Surrogate-model predictions

ML-HSE06 run on In0.5Ga0.5As, with In and Ga in alternate (001) planes (the real alloy is mostly random), Mo at a site normally held by In as a nearest neighbour of a single Be atom replacing Ga finished: binding energy for all-neutral constituents = 0.79 eV